C<sub>8</sub>H<sub>12</sub>F<sub>6</sub>N<sub>4</sub>O<sub>6</sub>S<sub>2</sub>Hg (P-1) | ML-r2SCAN+rVV10 | predicted smallest direct gap 4.7 eV
Mn<sub>2</sub>NbRhO<sub>6</sub> (P1) | ML-r2SCAN+U | predicted smallest direct gap 1.4 eV
CsUCl<sub>5</sub> (C2/c) | ML-r2SCAN+U+rVV10 | predicted smallest direct gap 1.8 eV
Ba<sub>3</sub>VPdSe<sub>4</sub>S (Cmcm) | ML-HSEsol | predicted smallest direct gap 1.2 eV
Mg8VO9 (I4/mmm) | ML-DFT-r2SCAN | predicted smallest direct gap 2.0 eV
CaCeSr2O6 (Pc) | ML-r2SCAN+U | predicted smallest direct gap 1.6 eV
Hg<sub>2</sub>In<sub>8</sub>SnSe<sub>3</sub>S<sub>13</sub> (P-3) | ML-r2SCAN+rVV10 | predicted smallest direct gap 0.9 eV
KVF<sub>6</sub> (R-3) | ML-DFT-r2SCAN | predicted smallest direct gap 3.6 eV
C5H7N3O4 (P-1) | ML-DFT-HSE06 | predicted smallest direct gap 4.2 eV
LaTa<sub>2</sub>NbBi<sub>2</sub>O<sub>12</sub> (P-1) | ML-DFT-PBEsol | predicted smallest direct gap 2.7 eV
FeInCr<sub>2</sub>O<sub>6</sub> (P-1) | ML-DFT-HSE06 | predicted smallest direct gap 3.1 eV
PbZnTeO6 (P312) | ML-DFT-HSE06 | predicted smallest direct gap 1.6 eV
CaSb<sub>2</sub>F<sub>8</sub> (C2/m) | ML-DFT-HSE06 | predicted smallest direct gap 6.0 eV
TmOBr (Pnma) | ML-DFT-HSE06 (remark: 4f levels left out) | predicted smallest direct gap 5.7 eV
KAg2CoO6 (P1) | ML-r2SCAN+U | predicted smallest direct gap 0.8 eV
RbInSe (C2/m) | ML-r2SCAN+rVV10 | predicted smallest direct gap 1.0 eV